Q: What does ML-r²SCAN, quasi-harmonic to first order give for CuFeO2 (space group R-3m)?
A: The α_V/3 at 300 K (r2SCAN) is 6.1 ×10⁻⁶ K⁻¹.

Q: What does ML-r²SCAN, quasi-harmonic to first order give for hexagonal Zr-Mn-Al compound Zr3MnAl3 (space group P6mm, #183)?
A: The α_V/3 at 300 K (r2SCAN) is 9.0 ×10⁻⁶ K⁻¹.

Q: What does ML-r2SCAN give for YTi3N5 (space group Pnma)?
A: The α_V/3 at 300 K is 8.8 ×10⁻⁶ K⁻¹.

Q: What does ML-r²SCAN+rVV10 give for cubic Ba2AgSb (barium silver antimonide) (space group Fm-3m, #225)?
A: The α_V/3 at 300 K is 20.1 ×10⁻⁶ K⁻¹.

Task: estimate the ML-r2SCAN result for orthorhombic Nb-Ni compound Nb2Ni (space group Pbcn, #60).
Answer: α_V/3 at 300 K 7.2 ×10⁻⁶ K⁻¹

Q: What does ML-r²SCAN, quasi-harmonic to first order give for orthorhombic Pt11IrSi12 (platinum iridium silicide) (space group Cmmm, #65)?
A: The α_V/3 at 300 K (r2SCAN) is 7.3 ×10⁻⁶ K⁻¹.

Q: What does ML-r²SCAN, quasi-harmonic to first order give for cubic As8CP6 (space group Fm-3m, #225)?
A: The α_V/3 at 300 K (r2SCAN) is 11.4 ×10⁻⁶ K⁻¹.

Task: estimate the ML-r²SCAN+rVV10, quasi-harmonic to first order result for cubic caesium telluride (space group Fm-3m, #225).
Answer: α_V/3 at 300 K (r2SCAN) 23.8 ×10⁻⁶ K⁻¹

Task: estimate the ML-r²SCAN+U result for KAlO2 (space group I-4).
Answer: α_V/3 at 300 K 11.1 ×10⁻⁶ K⁻¹

Q: What does ML-r2SCAN give for BaSi4O9 (space group P-6c2)?
A: The α_V/3 at 300 K is 3.6 ×10⁻⁶ K⁻¹.

Q: What does ML-r²SCAN+rVV10 give for monoclinic Rb2SrTeAu2S9 (space group C2/c, #15)?
A: The α_V/3 at 300 K is 19.8 ×10⁻⁶ K⁻¹.

Q: What does ML-r2SCAN give for rhombohedral Fe-Co compound Fe5Co3 (space group R-3m, #166)?
A: The α_V/3 at 300 K is 8.7 ×10⁻⁶ K⁻¹.

Q: What does ML-r2SCAN give for orthorhombic In-Bi-Au compound In2Bi5Au7 (space group Pmna, #53)?
A: The α_V/3 at 300 K is 17.7 ×10⁻⁶ K⁻¹.

Task: estimate the ML-r2SCAN result for YCuO2 (space group R-3m).
Answer: α_V/3 at 300 K 2.4 ×10⁻⁶ K⁻¹

Task: estimate the ML-r²SCAN, quasi-harmonic to first order result for tetragonal Y5AlGe2 (yttrium aluminum germanide) (space group I4/mcm, #140).
Answer: α_V/3 at 300 K (r2SCAN) 11.4 ×10⁻⁶ K⁻¹

Task: estimate the ML-r²SCAN, quasi-harmonic to first order result for orthorhombic TaFrTeO6 (space group Imma, #74).
Answer: α_V/3 at 300 K (r2SCAN) 6.0 ×10⁻⁶ K⁻¹

Task: estimate the ML-r²SCAN, quasi-harmonic to first order result for rhombohedral Ni4O5 (space group R-3m, #166).
Answer: α_V/3 at 300 K (r2SCAN) 7.8 ×10⁻⁶ K⁻¹

Q: What does ML-r²SCAN+rVV10 give for trigonal BaBe2As2 (barium beryllium arsenide) (space group P-3m1, #164)?
A: The α_V/3 at 300 K is 12.0 ×10⁻⁶ K⁻¹.

Task: estimate the ML-r²SCAN, quasi-harmonic to first order result for hexagonal Mg5O4Se (space group P63/mmc, #194).
Answer: α_V/3 at 300 K (r2SCAN) 12.0 ×10⁻⁶ K⁻¹

Q: What does ML-r²SCAN, quasi-harmonic to first order give for monoclinic Sc2ZrSe2O2 (space group C2/m, #12)?
A: The α_V/3 at 300 K (r2SCAN) is 10.0 ×10⁻⁶ K⁻¹.

Task: estimate the ML-r2SCAN result for monoclinic Hf4BN3 (space group C2/m, #12).
Answer: α_V/3 at 300 K 6.5 ×10⁻⁶ K⁻¹

Q: What does ML-r2SCAN give for spinel zinc thioaluminate?
A: The α_V/3 at 300 K is 8.1 ×10⁻⁶ K⁻¹.

Task: estimate the ML-r2SCAN result for trigonal Na2SiP2O8 (space group P-3, #147).
Answer: α_V/3 at 300 K 13.3 ×10⁻⁶ K⁻¹

Task: estimate the ML-r²SCAN+rVV10 result for cubic Sn3ZnSe4 (tin zinc selenide) (space group P-43m, #215).
Answer: α_V/3 at 300 K 8.9 ×10⁻⁶ K⁻¹

Task: estimate the ML-r²SCAN, quasi-harmonic to first order result for orthorhombic barium tungstate (space group Cmcm, #63).
Answer: α_V/3 at 300 K (r2SCAN) 11.8 ×10⁻⁶ K⁻¹

Task: estimate the ML-r²SCAN, quasi-harmonic to first order result for tetragonal Hf2NbGe2 (hafnium niobium germanide) (space group P4/mbm, #127).
Answer: α_V/3 at 300 K (r2SCAN) 7.5 ×10⁻⁶ K⁻¹

Task: estimate the ML-r²SCAN+rVV10 result for tetragonal B2TeS2 (space group I41md, #109).
Answer: α_V/3 at 300 K 7.6 ×10⁻⁶ K⁻¹

Q: What does ML-r²SCAN, quasi-harmonic to first order give for Zr6MnBi2 (space group P-62m)?
A: The α_V/3 at 300 K (r2SCAN) is 9.6 ×10⁻⁶ K⁻¹.

Task: estimate the ML-r²SCAN, quasi-harmonic to first order result for hexagonal Zr-Fe-Ga compound Zr6FeGa2 (space group P-62m, #189).
Answer: α_V/3 at 300 K (r2SCAN) 9.3 ×10⁻⁶ K⁻¹

Q: What does ML-r²SCAN, quasi-harmonic to first order give for orthorhombic Ba2TeCl2 (space group Pnma, #62)?
A: The α_V/3 at 300 K (r2SCAN) is 21.3 ×10⁻⁶ K⁻¹.

Q: What does ML-r²SCAN+rVV10, quasi-harmonic to first order give for Ca2Lu2O5 (space group R-3m)?
A: The α_V/3 at 300 K (r2SCAN) is 9.3 ×10⁻⁶ K⁻¹.

Q: What does ML-r2SCAN give for HfPt9Sn2 (space group P4/mmm)?
A: The α_V/3 at 300 K is 9.6 ×10⁻⁶ K⁻¹.